A fitted model's guesses for possibly hypothetical materials (not simulated directly)

Q: What does ML-HSE give for the (101) surface plane of AgCrHfS4 (No. 74) (from the bulk band edges)?
A: The ionization potential is 5.2 eV.

Task: estimate the ML-r²SCAN result for the (10-11) surface plane of Sc3CrWO6Se3 (No. 176) (from the bulk band edges).
Answer: ionization potential 5.3 eV

Q: What does ML-HSE give for the (011) surface plane of BaAg2SiS4 (No. 20) (from the bulk band edges)?
A: The ionization potential is 4.8 eV.

Q: What does ML-HSE give for the (001) surface plane of SrGeS3 (No. 14) (from the bulk band edges)?
A: The ionization potential is 5.9 eV.

Task: estimate the ML-r²SCAN result for the (10-11) surface of InHoO3 (P63/mmc) (from the bulk band edges) (remark: 4f levels left out).
Answer: ionization potential 5.3 eV

Q: What does ML-HSE give for the (010) surface plane of Mg2CdTe3 (No. 44) (from the bulk band edges)?
A: The ionization potential is 6.3 eV.

Task: estimate the ML-r2SCAN+U result for the (001) surface plane of SrV4O9 (No. 85) (from the bulk band edges).
Answer: ionization potential 3.8 eV

Q: What does ML-r2SCAN+U give for the (100) surface plane of YCrP2O7 (No. 2) (from the bulk band edges)?
A: The ionization potential is 5.8 eV.

Q: What does ML-HSE give for the (012) surface plane of La3GaO6 (No. 10) (from the bulk band edges)?
A: The ionization potential is 6.3 eV.

Q: What does ML-r²SCAN give for the (10-10) surface plane of Ba3ZnNb2O9 (No. 164) (from the bulk band edges)?
A: The ionization potential is 5.7 eV.

Task: estimate the ML-HSE result for the (10-14) surface plane of TiGa2O3F5 (No. 160) (from the bulk band edges).
Answer: ionization potential 9.7 eV

Task: estimate the ML-r2SCAN+rVV10 result for the (100) surface plane of NaAlH4 (No. 62) (from the bulk band edges).
Answer: ionization potential 6.7 eV

Task: estimate the ML-r2SCAN+rVV10 result for the (100) surface plane of BeCd3S4 (No. 215) (from the bulk band edges).
Answer: ionization potential 5.8 eV

Task: estimate the ML-r2SCAN+rVV10 result for the (40-1) surface of Pt2SeS3 (C2/m) (from the bulk band edges).
Answer: ionization potential 6.0 eV

Task: estimate the ML-HSE result for the (010) surface plane of Cs2SnF4 (No. 63) (from the bulk band edges).
Answer: ionization potential 4.3 eV

Q: What does ML-r²SCAN give for the (31-42) surface of Ca6ScGa(BO3)6 (R-3) (from the bulk band edges)?
A: The ionization potential is 6.6 eV.

Task: estimate the ML-HSE result for the (203) surface plane of Ba2WO5 (No. 62) (from the bulk band edges).
Answer: ionization potential 6.4 eV

Q: What does ML-HSE give for the (112) surface of V2SiO5 (I41/amd) (from the bulk band edges)?
A: The ionization potential is 6.5 eV.

Q: What does ML-r2SCAN+U give for the (33-1) surface plane of CuCrRuO6 (No. 9) (from the bulk band edges)?
A: The ionization potential is 6.6 eV.

Q: What does ML-HSE give for the (010) surface of Ba4FeNbO8 (Cmmm) (from the bulk band edges)?
A: The ionization potential is 3.7 eV.

Task: estimate the ML-r2SCAN+U result for the (001) surface plane of wolframite NiWO4 (from the bulk band edges).
Answer: ionization potential 7.4 eV

Task: estimate the ML-r²SCAN result for the (001) surface plane of KSr3VGe8O22 (No. 11) (from the bulk band edges).
Answer: ionization potential 6.3 eV

Q: What does ML-r2SCAN+rVV10 give for the (110) surface of C12H24AgI3S6 (C2/m) (from the bulk band edges)?
A: The ionization potential is 5.0 eV.

Q: What does ML-HSE give for the (001) surface plane of orthorhombic LaP5O14 (from the bulk band edges)?
A: The ionization potential is 10.0 eV.